Formula & Symmetry & Functional & Remark & Result \\
\hline
Si0.56B0.44O0.84N0.63 glass & - & ML-r²SCAN+rVV10 & a learned potential made the glass & energy of formation -1.92 eV atom⁻¹ \\
gadolinium orthoaluminate & R-3c & ML-r²SCAN, quasi-harmonic to first order & - & average linear CTE at room temperature (r2SCAN) 7.6 ×10⁻⁶ K⁻¹ \\
solid solution of calcium in nickel at a temperature of 900 K & - & ML-DFT (r2SCAN) & - & segregation free energy at grain boundaries (ΔF_seg) -1.58 eV \\
(Ta2O5)0.345(Al2O3)0.273(La2O3)0.2(ZrO2)0.182 glass & - & ML-r²SCAN+rVV10 & a learned potential made the glass & Young's modulus 103 GPa \\